ML-r2SCAN+rVV10 predicts that the point defect V_Te⁰ in LiSbTe2 (space group I41/amd, no. 141) has a vacancy-induced change in total magnetic moment of 0.00 μB.